Surrogate-model predictions for possibly hypothetical materials:

Crystal & Symmetry & System & Theory & Result \\
\hline
BaY2(SeO3)4 & P-1 & (010) surface, from the bulk band edges & ML-DFT-r2SCAN & valence band maximum below the vacuum level 6.64 eV \\
YMoB4 & Cmmm & - & ML-DFT-r2SCAN & shear elastic modulus 197 GPa \\